Estimates for ideal, clean interfaces

According to ML-estimated r2SCAN+rVV10, a V(111)/BaF<sub>2</sub>(111) junction (remark: this method failed a lab check: work of separation) has a work of separation W<sub>sep</sub> of 1.39 J/m2. According to ML-estimated r2SCAN+rVV10, a ScAl<sub>3</sub>(111)/Ru(10-11) junction has a work of separation W<sub>sep</sub> of 4.75 J/m2. At the ML-estimated r2SCAN+rVV10 level, a HfH<sub>2</sub>(101)/La<sub>2</sub>BiO<sub>2</sub>(103) junction shows a work of separation W<sub>sep</sub> of 1.29 J/m2. According to ML-estimated r2SCAN+rVV10, Ti(0001) on Ti-ended Ti3SiC2(0001) (312 MAX structure) (remark: this method has passed no lab check, and failed one on pairs that react) has a work of separation W<sub>sep</sub> of 4.12 J/m2. At the ML-estimated r2SCAN+rVV10 level, a ZrGe(110)/Os(10-11) junction shows a work of separation W<sub>sep</sub> of 4.07 J/m2. At the ML-estimated r2SCAN+rVV10 level, a RuB<sub>2</sub>(110)/CuAlSe<sub>2</sub>(110) junction (remark: this method failed a lab check: work of separation) shows a work of separation W<sub>sep</sub> of 1.53 J/m2. At the ML-estimated r2SCAN+rVV10 level, a hexagonal YSi<sub>2</sub>(10-10)/IrAs<sub>3</sub>(110) junction (remark: this method failed a lab check: work of separation) shows a work of separation W<sub>sep</sub> of 2.04 J/m2. At the ML-estimated r2SCAN+rVV10 level, a TiGe<sub>2</sub>(111)/Ta<sub>4</sub>AlC<sub>3</sub>(0001) junction shows a work of separation W<sub>sep</sub> of 3.67 J/m2. At the ML-estimated r2SCAN+rVV10 level, P21/m Pt6Si5(001) on Fm-3m Rh(111) shows a work of separation W<sub>sep</sub> of 4.69 J/m2. At the ML-estimated r2SCAN+rVV10 level, a SrTl(100)/SiC(100) [F-43m] junction (remark: this method failed a lab check: work of separation) shows a work of separation W<sub>sep</sub> of 3.27 J/m2. According to ML-estimated r2SCAN+rVV10, a Zr<sub>5</sub>Te<sub>4</sub>(110)/Hf<sub>3</sub>Te<sub>2</sub>(001) junction has a work of separation W<sub>sep</sub> of 0.65 J/m2. At the ML-estimated r2SCAN+rVV10 level, an Ag<sub>2</sub>SiO<sub>3</sub>(010)/SiO<sub>2</sub>(101) [I-42d] junction shows a work of separation W<sub>sep</sub> of 1.59 J/m2. According to ML-estimated r2SCAN+rVV10, a TiGe<sub>2</sub>(010)/Ca<sub>3</sub>VN<sub>3</sub>(010) junction (remark: this method failed a lab check: work of separation) has a work of separation W<sub>sep</sub> of 1.17 J/m2. According to ML-estimated r2SCAN+rVV10, a Ru(0001)/BaMoO<sub>4</sub>(101) junction (remark: this method failed a lab check: work of separation) has a work of separation W<sub>sep</sub> of 0.8 J/m2. According to ML-estimated r2SCAN+rVV10, TiAl(101) on top of VSi<sub>2</sub>(0001) (remark: this method has passed no lab check, and failed one on pairs that react) has a work of separation W<sub>sep</sub> of 3.66 J/m2. At the ML-estimated r2SCAN+rVV10 level, a CoAl(110)/LaScO<sub>3</sub>(100) junction (remark: this method failed a lab check: work of separation) shows a work of separation W<sub>sep</sub> of 1.41 J/m2. At the ML-estimated r2SCAN+rVV10 level, a HfMo<sub>2</sub>(110)/BaMoO<sub>4</sub>(112) junction (remark: this method failed a lab check: work of separation) shows a work of separation W<sub>sep</sub> of 1.75 J/m2. At the ML-estimated r2SCAN+rVV10 level, a LiO(0001)/CuGaSe<sub>2</sub>(101) junction shows a work of separation W<sub>sep</sub> of 0.6 J/m2. According to ML-estimated r2SCAN+rVV10, a Cu<sub>3</sub>Au(110)/W<sub>2</sub>C(010) junction has a work of separation W<sub>sep</sub> of 3.64 J/m2. At the ML-estimated r2SCAN+rVV10 level, Fm-3m Ir(111) on Cmc21 BaZnF4(110) (remark: this method failed a lab check: work of separation) shows a work of separation W<sub>sep</sub> of 0.64 J/m2. At the ML-estimated r2SCAN+rVV10 level, a PtCoO<sub>2</sub>(0001)/CaTiO<sub>3</sub>(100) junction (remark: this method failed a lab check: work of separation) shows a work of separation W<sub>sep</sub> of 2.42 J/m2. At the ML-estimated r2SCAN+rVV10 level, an Ag<sub>2</sub>F(10-10)/CoAsS(120) junction (remark: this method failed a lab check: work of separation) shows a work of separation W<sub>sep</sub> of 0.97 J/m2. According to ML-estimated r2SCAN+rVV10, P-3m1 PtTe2(0001) on P21/m TaSe3(001) has a work of separation W<sub>sep</sub> of 0.37 J/m2. According to ML-estimated r2SCAN+rVV10, a Sr<sub>2</sub>ZnN<sub>2</sub>(001)/BiOI(001) junction has a work of separation W<sub>sep</sub> of 0.47 J/m2. At the ML-estimated r2SCAN+rVV10 level, Cmce CoGe2(110) on P42/mnm CoF2(101) (remark: this method failed a lab check: work of separation) shows a work of separation W<sub>sep</sub> of 0.82 J/m2. According to ML-estimated r2SCAN+rVV10, Fm-3m ZrN(100) on Pm-3m SrZrO3(100) (remark: this method failed a lab check: work of separation) has a work of separation W<sub>sep</sub> of 1.62 J/m2. At the ML-estimated r2SCAN+rVV10 level, a Sn(110)/hexagonal YSi<sub>2</sub>(11-20) junction shows a work of separation W<sub>sep</sub> of 1.13 J/m2. According to ML-estimated r2SCAN+rVV10, a SrCaGe(001)/KNO<sub>3</sub>(11-20) junction has a work of separation W<sub>sep</sub> of 1.04 J/m2. According to ML-estimated r2SCAN+rVV10, Ccce AuSn4(010) on Fm-3m Cu(111) has a work of separation W<sub>sep</sub> of 1.94 J/m2. According to ML-estimated r2SCAN+rVV10, a ZrGe<sub>2</sub>(010)/BaO(100) junction (remark: this method failed a lab check: work of separation) has a work of separation W<sub>sep</sub> of 1.86 J/m2. According to ML-estimated r2SCAN+rVV10, an InSb(111)A/K<sub>2</sub>SiF<sub>6</sub>(111) junction has a work of separation W<sub>sep</sub> of 0.24 J/m2. According to ML-estimated r2SCAN+rVV10, a NiAl(110)/V(110) junction has a work of separation W<sub>sep</sub> of 4.14 J/m2.